Estimated by a model fitted to DFT

hexagonal hafnium(0001) with a cubic sodium(110) overlayer by ML-estimated r2SCAN+rVV10 -> W_sep 1.3 J/m^2